# Values estimated by a neural network (not simulated directly)

[ML-r²SCAN] K6Na4Zn5Si5 (Pca21): valence-band hole effective mass = 1.3 m_e
[ML-r²SCAN] silver calcium indium telluride (AgCaInTe3) (I-42d), (106) surface plane: γ_surf = 0.3 J/m^2
[ML-HSE06] rubidium calcium fluoride (Rb2CaF4) (P2_1/m), (001) surface plane, from the bulk band edges: E_vac − E_VBM = 7.6 eV
[ML-r²SCAN] LaZn16Ga2Ni12Ru4 (I-42d), (103) surface: γ_surf = 1.7 J/m^2